Crystal & Space group & Functional & Onset of direct absorption at 10 per μm [eV] \\
\hline
triclinic ClH$_{8}$N$_{3}$SSb$_{8}$ & P$\bar{1}$, No. 2 & ML-r²SCAN+rVV10 shifted to the HSE06 gap & 2.31 \\
orthorhombic BaMgTe$_{2}$ & Pmmn, No. 59 & ML-r²SCAN+rVV10 shifted to the HSE06 gap & 3.28 \\
orthorhombic AgO$_{3}$SiTl & Cmcm, No. 63 & ML-r²SCAN shifted to the HSE06 gap & 4.17 \\
Ba3NdTc2O9 & P63/m & ML-r²SCAN shifted to the HSE06 gap & 1.50 \\
monoclinic Ir$_{3}$O$_{8}$S$_{2}$ & P2$_{1}$/c, No. 14 & ML-r²SCAN+U shifted to the HSE06 gap & 2.90 \\
triclinic AlBaCl$_{6}$Pd & P1, No. 1 & ML-r²SCAN shifted to the HSE06 gap & 2.84 \\
monoclinic LiO$_{6}$SV & Cm, No. 8 & ML-r²SCAN shifted to the HSE06 gap & 3.81 \\
monoclinic MoNiO$_{3}$ & C2/m, No. 12 & ML-r²SCAN+U shifted to the HSE06 gap & 2.09 \\